I4/mcm Ta₂Ni(101) on top of Pmc2₁ AlInN₂(100) [wurtzite (11-20)], coincidence cell 3 by ML-r2SCAN+rVV10 (remark: this method failed a lab check) -> work of separation 3.6 J/m²
Pnma IrGe(001) on F-43m ZnTe(110) by ML-r2SCAN+rVV10 (remark: this method failed a lab check) -> work of separation 1.0 J/m²
R3̄m NiCl₂(0001) on top of Fm3̄m GeTe(111) by ML-r2SCAN+rVV10 (remark: this method failed a lab check) -> work of separation 0.2 J/m²
C2/m Lu₂Si₂O₇(010) on top of I4/mmm WSi₂(001) by ML-r2SCAN+rVV10 (remark: this method failed a lab check) -> work of separation 1.6 J/m²